Estimates for ideal, clean interfaces

We ran estimated r2SCAN+rVV10 on C11b TaNi2(001) covered by D03 LaMg3(111) and found that its separation work is 3.29 J/m^2. When Fm-3m Pt(100) on P-6m2 WC(11-20) is calculated with estimated r2SCAN+rVV10, the separation work is 5.5 J/m^2. We ran estimated r2SCAN+rVV10 on cubic SrN2O6(110) covered by hexagonal Zr5Ge3(10-10) (remark: this method failed a lab check: work of separation) and found that its separation work is 3.97 J/m^2. When cubic TmMg(100) covered by A15 Nb3Au(100) is calculated with estimated r2SCAN+rVV10, the separation work is 3.45 J/m^2. When orthorhombic IrSi(101) covered by cubic Ca(100) is calculated with estimated r2SCAN+rVV10, the separation work is 2.46 J/m^2. When cubic Y2O3(110) covered by C-type Lu2O3(110) is calculated with estimated r2SCAN+rVV10, the separation work is 2.75 J/m^2. We ran estimated r2SCAN+rVV10 on cubic InSb(110) covered by cubic ThO2(110) and found that its separation work is 0.45 J/m^2. We ran estimated r2SCAN+rVV10 on rhombohedral La4Ti3O12(0001) covered by hexagonal Na3Sb(0001) and found that its separation work is 1.36 J/m^2. We ran estimated r2SCAN+rVV10 on cubic Sc2O3(100) covered by face-centered cubic Pd(100) (remark: this method failed a lab check: work of separation) and found that its separation work is 1.48 J/m^2. We ran estimated r2SCAN+rVV10 on tetragonal SrO2(001) covered by tetragonal Nb5Si3(100) (remark: this method failed a lab check: work of separation) and found that its separation work is 5.64 J/m^2. We ran estimated r2SCAN+rVV10 on orthorhombic Cr3C2(100) covered by cubic ScSb(100) and found that its separation work is 2.68 J/m^2. We ran estimated r2SCAN+rVV10 on Pnma SrH2(100) on C2/c SrGeO3(11-1) and found that its separation work is 0.82 J/m^2. We ran estimated r2SCAN+rVV10 on monoclinic ZrO2(11-1) covered by NaCl-type HoN(100) and found that its separation work is 1.34 J/m^2. We ran estimated r2SCAN+rVV10 on body-centered cubic Nb(110) covered by cubic Ca(111) and found that its separation work is 1.98 J/m^2. When rhombohedral AgInO2(01-12) covered by Cu3Au-type NbIr3(110) is calculated with estimated r2SCAN+rVV10 (remark: this method failed a lab check: work of separation), the separation work is 2.15 J/m^2. When Ca(111)/O-terminated delafossite-type PdCoO2(0001) is calculated with estimated r2SCAN+rVV10 (remark: this method has passed no lab check, and failed one on pairs that react), the ideal work of separation (W_sep) is 5.27 J/m^2. We ran estimated r2SCAN+rVV10 on F-43m ZnSe(100) on Pnnm InS(100) and found that its separation work is 0.44 J/m^2. We ran estimated r2SCAN+rVV10 on Pm-3m LaMg(100) on R-3m RbLaS2(10-14) (remark: this method failed a lab check: work of separation) and found that its separation work is 0.77 J/m^2. When Zr(0001)/monazite-type LaPO4(010) is calculated with estimated r2SCAN+rVV10 (remark: this method failed a lab check: a work of adhesion's change between two substrates), the ideal work of separation (W_sep) is 1.06 J/m^2. When cubic Mg2Sn(111) covered by orthorhombic CaAg(010) is calculated with estimated r2SCAN+rVV10 (remark: this method failed a lab check: work of separation), the separation work is 1.1 J/m^2. When trigonal Ce2N2Se(01-11) covered by CuAu-type NbIr(110) is calculated with estimated r2SCAN+rVV10 (remark: this method failed a lab check: work of separation), the separation work is 2.74 J/m^2. We ran estimated r2SCAN+rVV10 on TiSi2(001) (Fddd) covered by full-Heusler Co2FeAl(110) and found that its separation work is 3.91 J/m^2. We ran estimated r2SCAN+rVV10 on Fddd TiGe2(001) on Fm-3m SnF3(100) (remark: this method failed a lab check: work of separation) and found that its separation work is 0.92 J/m^2. When P-3m1 SrZn2P2(0001) on R-3c Ga2O3(01-12) is calculated with estimated r2SCAN+rVV10, the separation work is 1.17 J/m^2.